Predictions of a model fitted to DFT (not simulated directly):

Compound	Space group	System	Functional	Result
FeCo4Be5	No. 123	(113) surface	ML-RPBE	ΔE_OH* (RPBE) -0.88 eV
Sr4HfO4	No. 129	-	ML-r²SCAN	compression modulus 73 GPa